{"formula": "tetragonal NbP (001)/tetragonal Ba₂HfS₄ (001) contact", "xc": "ML-r²SCAN+rVV10 with HSE06 band edges", "remark": "this method failed a lab check", "Schottky barrier height for electrons [eV]": -0.80}
{"formula": "cubic RhSi (100)/monoclinic Al₂Ge₂O₇ (111̄) contact, coincidence cell 2", "xc": "ML-r²SCAN+rVV10 with HSE06 band edges", "remark": "this method failed a lab check", "Schottky barrier height for electrons [eV]": 1.34}
{"formula": "fcc Pd (111)/rhombohedral Ge₄As₂Te₇ (0001) contact", "xc": "ML-r²SCAN+rVV10 with HSE06 band edges", "remark": "this method failed a lab check", "Schottky barrier height for electrons [eV]": 0.21}
{"formula": "P4/mmm TiAl(101) on P-3m1 MgBr2(0001)", "xc": "ML-r²SCAN+rVV10 with HSE06 band edges", "remark": "this method failed a lab check", "Schottky barrier height for electrons [eV]": 1.27}
{"formula": "P63mc MoN(10-10) on R-3m Ca2AsI(10-14)", "xc": "ML-r²SCAN+rVV10 with HSE06 band edges", "remark": "this method failed a lab check", "Schottky barrier height for electrons [eV]": 0.92}
{"formula": "bcc Mo (110)/cubic ZnSe₂ (110) contact", "xc": "ML-r²SCAN+rVV10 with HSE06 band edges", "remark": "this method failed a lab check", "Schottky barrier height for electrons [eV]": 0.89}
{"formula": "orthorhombic ZrSi (010)/enargite-type Cu₃PSe₄ (010) contact", "xc": "ML-r²SCAN+rVV10 with HSE06 band edges", "remark": "this method failed a lab check", "Schottky barrier height for electrons [eV]": 0.59}
{"formula": "Pa-3 PdSb2(100) on Fm-3m PbF2(111), fit 3", "xc": "ML-r²SCAN+rVV10 with HSE06 band edges", "remark": "this method failed a lab check", "Schottky barrier height for electrons [eV]": 2.48}
{"formula": "Fm-3m VH2(110) on I41/amd ZrSiO4(100)", "xc": "ML-r²SCAN+rVV10 with HSE06 band edges", "remark": "this method failed a lab check", "Schottky barrier height for electrons [eV]": 1.69}
{"formula": "hexagonal Re (101̄1)/tetragonal AlGaAs₂ (100) [zincblende (110)] contact", "xc": "ML-r²SCAN+rVV10 with HSE06 band edges", "remark": "this method failed a lab check", "Schottky barrier height for electrons [eV]": 0.63}
{"formula": "cubic ScS (100)/4H SiC (112̄0) contact", "xc": "ML-r²SCAN+rVV10 with HSE06 band edges", "remark": "this method failed a lab check", "Schottky barrier height for electrons [eV]": 1.69}
{"formula": "rhombohedral Pt₃Te₄ (0001)/orthorhombic MgB₇ (011) contact", "xc": "ML-r²SCAN+rVV10 with HSE06 band edges", "remark": "this method failed a lab check", "Schottky barrier height for electrons [eV]": 1.19}
{"formula": "tetragonal Sn (110)/anti-PbCl2-type Cs₂S (001) contact", "xc": "ML-r²SCAN+rVV10 with HSE06 band edges", "remark": "this method failed a lab check", "Schottky barrier height for electrons [eV]": 1.80}
{"formula": "hexagonal YCu₅ (101̄0)/tetragonal KAlF₄ (001) contact", "xc": "ML-r²SCAN+rVV10 with HSE06 band edges", "remark": "this method failed a lab check", "Schottky barrier height for electrons [eV]": 2.41}
{"formula": "orthorhombic SrRuO₃ (100)/rhombohedral CaSnF₆ (011̄2) contact", "xc": "ML-r²SCAN+rVV10 with HSE06 band edges", "remark": "this method failed a lab check", "Schottky barrier height for electrons [eV]": 1.40}
{"formula": "Fm-3m Pd(100) on R3m Ga3PO7(11-20)", "xc": "ML-r²SCAN+rVV10 with HSE06 band edges", "remark": "this method failed a lab check", "Schottky barrier height for electrons [eV]": 2.39}
{"formula": "cubic Ca (111)/hexagonal AlN (112̄0) contact, coincidence cell 4", "xc": "ML-r²SCAN+rVV10 with HSE06 band edges", "remark": "this method failed a lab check", "Schottky barrier height for electrons [eV]": 2.50}
{"formula": "C15 YNi₂ (100)/hexagonal MoSe₂ (0001) contact", "xc": "ML-r²SCAN+rVV10 with HSE06 band edges", "remark": "this method failed a lab check", "Schottky barrier height for electrons [eV]": 0.55}
{"formula": "P6/mmm YGa2(11-20) on R-3m Sb2Te3(0001)", "xc": "ML-r²SCAN+rVV10 with HSE06 band edges", "remark": "this method failed a lab check", "Schottky barrier height for electrons [eV]": -0.21}
{"formula": "Fm-3m Ca(100) on I4/mmm K2MgH4(001)", "xc": "ML-r²SCAN+rVV10 with HSE06 band edges", "remark": "this method failed a lab check", "Schottky barrier height for electrons [eV]": 1.10}
{"formula": "hexagonal Nb₂AlC (0001)/cubic CaTe (100) contact", "xc": "ML-r²SCAN+rVV10 with HSE06 band edges", "remark": "this method failed a lab check", "Schottky barrier height for electrons [eV]": 0.07}
{"formula": "rhombohedral Ni₃S₂ (011̄2)/cubic GeTe (100) contact", "xc": "ML-r²SCAN+rVV10 with HSE06 band edges", "remark": "this method failed a lab check", "Schottky barrier height for electrons [eV]": 0.38}
{"formula": "β′-TaRu (110)/orthorhombic AlInN₂ (010) [wurtzite (10-10)] contact, coincidence cell 3", "xc": "ML-r²SCAN+rVV10 with HSE06 band edges", "remark": "this method failed a lab check", "Schottky barrier height for electrons [eV]": 0.37}
{"formula": "Pmmn Cu3Sn(001) on I41/amd ZrSiO4(100)", "xc": "ML-r²SCAN+rVV10 with HSE06 band edges", "remark": "this method failed a lab check", "Schottky barrier height for electrons [eV]": 2.04}
{"formula": "hexagonal NiAs (101̄0)/trigonal SrMg₂Bi₂ (0001) contact", "xc": "ML-r²SCAN+rVV10 with HSE06 band edges", "remark": "this method failed a lab check", "Schottky barrier height for electrons [eV]": 0.86}
{"formula": "cubic Ir (100)/trigonal Nd₂O₂S (0001) contact", "xc": "ML-r²SCAN+rVV10 with HSE06 band edges", "remark": "this method failed a lab check; 4f levels left out", "Schottky barrier height for electrons [eV]": 1.96}
{"formula": "fcc Cu (100)/antifluorite Na₂Te (111) contact", "xc": "ML-r²SCAN+rVV10 with HSE06 band edges", "remark": "this method failed a lab check", "Schottky barrier height for electrons [eV]": 0.43}
{"formula": "L12 CuAu₃ (110)/rhombohedral In₆WO₁₂ (0001) contact", "xc": "ML-r²SCAN+rVV10 with HSE06 band edges", "remark": "this method failed a lab check", "Schottky barrier height for electrons [eV]": 0.40}
{"formula": "bcc Nb (110)/orthorhombic GeF₂ (101) contact", "xc": "ML-r²SCAN+rVV10 with HSE06 band edges", "remark": "this method failed a lab check", "Schottky barrier height for electrons [eV]": 2.36}
{"formula": "hexagonal Ti (0001)/rhombohedral CuRhO₂ (011̄2) contact", "xc": "ML-r²SCAN+rVV10 with HSE06 band edges", "remark": "this method failed a lab check", "Schottky barrier height for electrons [eV]": 1.06}
{"formula": "tetragonal ZrH₂ (101)/tetragonal CdSnAs₂ (110) contact", "xc": "ML-r²SCAN+rVV10 with HSE06 band edges", "remark": "this method failed a lab check", "Schottky barrier height for electrons [eV]": -0.44}
{"formula": "tetragonal Ti₅Te₄ (110)/orthorhombic FeP₂ (001) contact, coincidence cell 3", "xc": "ML-r²SCAN+rVV10 with HSE06 band edges", "remark": "this method failed a lab check", "Schottky barrier height for electrons [eV]": 0.78}